To the reader: each result here is what a machine-learned model estimates the named functional would give, not a calculation or measurement. Some random noise has been added.

In ML-estimated r²SCAN, the relaxed interfacial work of separation associated with the Na(110)/baddeleyite-structured ZrO2(111) interface after the addition of an amount of Al equivalent to 1.25 ML (remark: not checked against measurements) is 0.80 J/m².
System: the Pd(001)-on-Y2O3(110) interface carrying 3.8e14 atoms/cm² of Ti (remark: this method failed a lab check: a work of adhesion's change between two substrates); functional: ML-estimated r²SCAN+rVV10; relaxed adhesion energy (work per area to split the interface, minimized over which surface keeps the impurity): 1.91 J/m².
Note on the Au(001)/Ta2B(101) interface after the addition of a sheet density of 1.3e15 Cr atoms per cm² (remark: not checked against measurements): work of separation after relaxation with ML-estimated r²SCAN is 3.21 J/m².
We report the ML-estimated r²SCAN+rVV10 work of adhesion (energy per area to part the interface into relaxed surfaces, leaving the impurity where the energy is lower) for Os(0001) in contact with ε-TaN-structured TaN(10-11) across an interface containing Zr at 0.12 monolayer coverage (remark: this method has passed no lab check, and failed one on pairs that react) as about 3.0 J/m².
Density functional theory with ML-estimated r²SCAN puts the separation energy per unit area (after relaxation, impurity kept on the side that minimizes the energy) for Sn(100) on Mo2N(100) with B impurities at 6.0e14 cm⁻² trapped beneath the film (remark: not checked against measurements) at 1.2 J/m².
This section concerns a layer of Ni(001) on a substrate of TiN(001) with an amount of O equivalent to 0.15 ML sandwiched between them (remark: this method has passed no lab check, and failed one on pairs that react), whose relaxed interfacial work of separation in ML-estimated r²SCAN+rVV10 is 2.12 J/m².
Our ML-estimated r²SCAN estimate of the relaxed separation work for Pd(111) in contact with C-terminated WC(0001) across an interface containing C at a dose of 2.3e14 cm^-2 (remark: not checked against measurements) is about 3.4 J/m².
For Ag(001) deposited over 2.0 Zr atoms per square nanometre on BaF2(111) (remark: not checked against measurements), the relaxed work of separation (cost per unit area of detaching the film, with the impurity on the more favourable face) at the ML-estimated r²SCAN level of theory is about 0.7 J/m².
ML-estimated r²SCAN+rVV10 predicts the relaxed work of separation (cost per unit area of detaching the film, with the impurity on the more favourable face) for the Cr(110)-on-Zr-terminated Zr2SnC(0001) interface carrying an amount of O equivalent to 0.12 ML (remark: this method has passed no lab check, and failed one on pairs that react) to be about 3.9 J/m².
Method: ML-estimated r²SCAN; property: relaxed separation work (lower of the values for leaving the impurity on the film or on the substrate); structure: Au(111) on Mo-terminated Mo3Si(001) with 3.5 atoms of C per square nanometre trapped beneath the film (remark: not checked against measurements); value: about 1.86 J/m².
